A fitted model's guesses for real and hypothetical materials (not calculations):

According to an ML model of a learned potential, amorphous Si40Y35La25 oxynitride with 26% N has a mass density of 4.72 g/cm³.
According to an ML model of a learned potential, melt-quenched amorphous As<sub>16</sub>Sb<sub>4</sub>Se<sub>6</sub>S<sub>74</sub> (at.%) has a mass density of 2.71 g/cm³.
At the ML model of a learned potential level, melt-quenched amorphous Si<sub>4</sub>As<sub>26</sub>Sb<sub>21</sub>Te<sub>37</sub>Se<sub>12</sub> (at.%) shows a mass density of 5.32 g/cm³.
According to an ML model of a learned potential, melt-quenched amorphous Si<sub>0.52</sub>Ta<sub>0.36</sub>Mg<sub>0.12</sub>O<sub>1.301</sub>N<sub>0.506</sub> has a mass density of 4.72 g/cm³.
At the ML model of a learned potential level, amorphous Si57Ti34La9 oxynitride with 20% N shows a mass density of 3.39 g/cm³.
At the ML model of a learned potential level, melt-quenched amorphous Si<sub>16</sub>As<sub>36</sub>Se<sub>48</sub> (at.%) shows a mass density of 3.70 g/cm³.
At the ML model of a learned potential level, melt-quenched amorphous Ti<sub>0.7</sub>Ge<sub>0.3</sub>O<sub>1.357</sub>N<sub>0.429</sub> shows a mass density of 4.29 g/cm³.
According to an ML model of a learned potential, melt-quenched amorphous Si<sub>0.59</sub>Ti<sub>0.41</sub>ON<sub>0.667</sub> has a mass density of 3.28 g/cm³.
According to an ML model of a learned potential, melt-quenched amorphous Mg<sub>0.54</sub>Si<sub>0.38</sub>Ta<sub>0.08</sub>O<sub>0.83</sub>N<sub>0.447</sub> has a mass density of 3.50 g/cm³.
At the ML model of a learned potential level, amorphous Si61Al39 oxynitride with 33% N shows a mass density of 2.73 g/cm³.
At the ML model of a learned potential level, melt-quenched amorphous Ge<sub>19</sub>Si<sub>30</sub>S<sub>51</sub> (at.%) shows a mass density of 2.23 g/cm³.
According to an ML model of a learned potential, amorphous Sb17Ga8Te75 has a mass density of 5.86 g/cm³.
According to an ML model of a learned potential, melt-quenched amorphous (GeO<sub>2</sub>)<sub>0.76</sub>(MgO)<sub>0.24</sub> has a mass density of 3.41 g/cm³.
According to an ML model of a learned potential, amorphous Ge49Te51 has a mass density of 5.37 g/cm³.
According to an ML model of a learned potential, melt-quenched amorphous Ga<sub>10</sub>Ge<sub>17</sub>As<sub>21</sub>S<sub>52</sub> (at.%) has a mass density of 3.33 g/cm³.
According to an ML model of a learned potential, melt-quenched amorphous (La<sub>2</sub>O<sub>3</sub>)<sub>0.495</sub>(Al<sub>2</sub>O<sub>3</sub>)<sub>0.306</sub>(SiO<sub>2</sub>)<sub>0.198</sub> has a mass density of 4.92 g/cm³.
At the ML model of a learned potential level, melt-quenched amorphous (SiO<sub>2</sub>)<sub>0.582</sub>(Y<sub>2</sub>O<sub>3</sub>)<sub>0.262</sub>(Ta<sub>2</sub>O<sub>5</sub>)<sub>0.156</sub> shows a mass density of 4.70 g/cm³.
At the ML model of a learned potential level, melt-quenched amorphous Ge<sub>9</sub>Te<sub>38</sub>Se<sub>53</sub> (at.%) shows a mass density of 4.80 g/cm³.
According to an ML model of a learned potential, melt-quenched amorphous (Al<sub>2</sub>O<sub>3</sub>)<sub>0.568</sub>(SiO<sub>2</sub>)<sub>0.305</sub>(Y<sub>2</sub>O<sub>3</sub>)<sub>0.127</sub> has a mass density of 3.19 g/cm³.
According to an ML model of a learned potential, melt-quenched amorphous Ge<sub>25</sub>As<sub>7</sub>Se<sub>68</sub> (at.%) has a mass density of 3.93 g/cm³.
According to an ML model of a learned potential, melt-quenched amorphous Ga<sub>20</sub>As<sub>19</sub>S<sub>61</sub> (at.%) has a mass density of 3.12 g/cm³.
According to an ML model of a learned potential, amorphous As32Ge8Si9Te51 has a mass density of 4.95 g/cm³.
At the ML model of a learned potential level, melt-quenched amorphous Si<sub>0.69</sub>Sr<sub>0.31</sub>O<sub>1.403</sub>N<sub>0.191</sub> shows a mass density of 3.13 g/cm³.
According to an ML model of a learned potential, melt-quenched amorphous Si<sub>0.69</sub>Sr<sub>0.31</sub>O<sub>1.293</sub>N<sub>0.265</sub> has a mass density of 3.18 g/cm³.
At the ML model of a learned potential level, amorphous Si55La26Mg19 oxide shows a mass density of 3.66 g/cm³.
According to an ML model of a learned potential, amorphous Si50Al42Sr8 oxynitride with 6% N has a mass density of 2.70 g/cm³.
According to an ML model of a learned potential, amorphous Se90Al10 oxide has a mass density of 3.61 g/cm³.
According to an ML model of a learned potential, amorphous Ge22S25Se53 has a mass density of 3.40 g/cm³.
At the ML model of a learned potential level, melt-quenched amorphous Ge<sub>12</sub>As<sub>4</sub>Te<sub>30</sub>S<sub>54</sub> (at.%) shows a mass density of 3.68 g/cm³.
At the ML model of a learned potential level, melt-quenched amorphous (Sc<sub>2</sub>O<sub>3</sub>)<sub>0.28</sub>(Al<sub>2</sub>O<sub>3</sub>)<sub>0.208</sub>(TeO<sub>2</sub>)<sub>0.4</sub>(Ta<sub>2</sub>O<sub>5</sub>)<sub>0.112</sub> shows a mass density of 4.63 g/cm³.
At the ML model of a learned potential level, amorphous Ga21Al5Se22Te52 shows a mass density of 5.08 g/cm³.
According to an ML model of a learned potential, amorphous Ga23Te77 has a mass density of 5.42 g/cm³.